Estimated by a model fitted to DFT

formula, functional, remark, work of separation [J/m2]
nickel monoaluminide (110)/B-terminated rhenium diboride (0001) stack, ML-estimated r2SCAN+rVV10, "this method has passed no lab check, and failed one on pairs that react", 2.72
LaPt2(110) (Fd-3m) covered by Sc3InN(110) (Pm-3m), ML-estimated r2SCAN+rVV10, -, 2.91
Rb2HgO2(001) (I4/mmm) covered by SrAs(10-10) (P-62m), ML-estimated r2SCAN+rVV10, -, 0.39
TaMoN(001) (P4/nmm) covered by magnesium(10-10) (P63/mmc), ML-estimated r2SCAN+rVV10, -, 1.48
yttrium orthoferrite (100) (Pnma) covered by sodium telluride (110) (Fm-3m), ML-estimated r2SCAN+rVV10, -, 1.25
Pnma SnSe(100) on R-3m Tl2O(0001), ML-estimated r2SCAN+rVV10, -, 0.43
ruthenium(0001)/Al-terminated Ti2AlN(0001) stack, ML-estimated r2SCAN+rVV10, "this method has passed no lab check, and failed one on pairs that react", 4.41
hafnium(10-11) (P63/mmc) covered by nickel(II) sulfide (10-11) (R3m), ML-estimated r2SCAN+rVV10, -, 3.95
LaOS(201) (Cmce) covered by tungsten(110) (Im-3m), ML-estimated r2SCAN+rVV10, this method failed a lab check: work of separation, 2.09
aluminum fluoride (10-14) (R-3c) covered by RuGe(110) (P213), ML-estimated r2SCAN+rVV10, -, 0.37
Im-3m Mo(100) on Pm-3m NiAl(110), ML-estimated r2SCAN+rVV10, -, 3.81
CaMg2Sb2(0001) (P-3m1) covered by Y5Ge3(0001) (P63/mcm), ML-estimated r2SCAN+rVV10, this method failed a lab check: work of separation, 2.03
Sr4As2O(001) (I4/mmm) covered by cesium lead chloride (100) (Pm-3m), ML-estimated r2SCAN+rVV10, -, 0.86
gold(110) (Fm-3m) covered by beryllium(10-11) (P63/mmc), ML-estimated r2SCAN+rVV10, -, 3.05
aluminum(111)/lithium gallate (100) stack, ML-estimated r2SCAN+rVV10, this method failed a lab check: a work of adhesion's change between two substrates, 1.92
protactinium(110) (I4/mmm) covered by NbRh3(111) (Pm-3m), ML-estimated r2SCAN+rVV10, -, 4.96
praseodymium dihydride (110) (Fm-3m) covered by MgAu(110) (Pm-3m), ML-estimated r2SCAN+rVV10, -, 1.3
zinc telluride (110) (F-43m) covered by MgRh2O4(110) (Fd-3m), ML-estimated r2SCAN+rVV10, -, 1.52
Pm-3m BaSnO3(100) on Pnnm FeAs2(101), ML-estimated r2SCAN+rVV10, -, 2.04
P213 PdGa(100) on I4/mmm Mn3Ga(001), ML-estimated r2SCAN+rVV10, -, 2.81
I41/amd ScPO4(110) on I41/amd HfSiO4(110), ML-estimated r2SCAN+rVV10, -, 1.45
I41md NbAs(101) on Fm-3m Rb2Te(111), ML-estimated r2SCAN+rVV10, this method failed a lab check: work of separation, 0.28
Ibam Ti6Ge5(010) on P4/nmm BiOI(001), ML-estimated r2SCAN+rVV10, this method failed a lab check: work of separation, 0.55
zirconium germanate (103) (I41/a) covered by tantalum hemicarbide (01-11) (P-3m1), ML-estimated r2SCAN+rVV10, this method failed a lab check: work of separation, 2.56